These calculated values have been blurred a little, so none is exact.

We consider Cu_i diffusion in monoclinic HfO2 (P21/c, No. 14, q=+1), for which the approximate r2SCAN upper-bound migration barrier for 3D percolation is 2.3 eV.
The approximate r2SCAN number for the segregation energy at the most favorable site of carbon in platinum at 700 K is about -0.87 eV.
What does approximate r2SCAN give for the upper-bound migration barrier for 3D percolation of Al_i diffusion in orthorhombic YF3 (Pnma, No. 62, q=+3)? 2.68 eV.
In the case of Te_Ge or Te_Si at the Ge/Si0.25Ge0.75(001) heterointerface (1.59×10¹⁴ per cm²) (remark: the alloy is an ordered stand-in), the partitioning energy (bulk Ge minus bulk Si0.25Ge0.75) from approximate HSE06 is about 0.01 eV.
For orthorhombic InPO4(011) grown on orthorhombic K2S3(010), the conduction-band edge of InPO4 above that of K2S3 expected from approximate r2SCAN+rVV10 with HSE06 band edges is -0.16 eV.
Our approximate PBE0 estimate of the (0/2-) thermodynamic transition level above the valence band edge for interstitial H next to interstitial H in h-BN (P63/mmc) is 5.2 eV.
If approximate HSE06 is used for a defect pair of vanadium replacing Si and As replacing Si in 4H-SiC, the resulting binding energy Eb (Fermi energy at the conduction band edge, energy released on pairing) is about 0.4 eV.
Question: For the AlAs/GaAs(001) heterojunction with an interfacial O_As defect (1.56×10¹⁴ per cm²) (remark: a nearly equal site gives another shift), what is the bulk-to-interface segregation energy ΔE_seg (GaAs bulk reference) in approximate r2SCAN? Answer: -0.97 eV.
The valence-band edge of SnS above that of GeBi2Te4 for GeBi2Te4 on SnS (remark: this method failed a lab check: barrier for holes), according to approximate r2SCAN+rVV10 with HSE06 band edges, is 0.5 eV.
Here the metastable (+/0) thermodynamic transition level below the conduction band edge for F replacing O in hexagonal La2O3 (P-3m1, No. 164) (remark: a level of F_O(0) may be missing) is given by approximate HSE06 as about -0.05 eV.
At the approximate HSE06 level, the partitioning energy (bulk Al0.5Ga0.5As minus bulk GaAs) for In in place of Al or Ga at the interface of Al0.5Ga0.5As on GaAs(001) (1.56×10¹⁴ per cm²) is about -0.03 eV.
For the maximum E_saddle among steps that move the dopant for Cu migration by the vacancy mechanism in TaN (P-6m2, WC-type, on Ta's site, paired with a vacancy of Ta) (remark: 2 of the search's elastic bands or relaxations gave no result, which could hide a lower path), the approximate r2SCAN value is 0.36 eV.
Using approximate HSE06, we find that the bulk-to-interface segregation energy ΔE_seg (GaN bulk reference) for the copper interstitial at the interface between AlN and the GaN(0001) substrate (2.85×10¹⁴ per cm²) is 0.24 eV.
For an InSe/HfNBr heterobilayer, we find the approximate r2SCAN+rVV10 with HSE06 band edges conduction-band edge of InSe above that of HfNBr to be about -0.09 eV.
For the impurity-vacancy binding energy (positive for attraction) of Ni-vacancy-assisted migration of Ni-site Mo in fcc Ni (Fm-3m, No. 225), approximate r2SCAN yields 0.1 eV.
Approximate r2SCAN puts the binding energy Eb ((B_Si-B_Si)′′ formed from B_Si′ + B_Si′, energy released on pairing) for the B–B complex (B_Si–B_Si) in beta-Si3N4 (P63/m, No. 176) at about -0.99 eV.
For a PtSe2/ZnPS3 heterobilayer (remark: this method failed a lab check: barrier for holes), the valence-band edge of ZnPS3 above that of PtSe2 expected from approximate r2SCAN+rVV10 with HSE06 band edges is -0.90 eV.
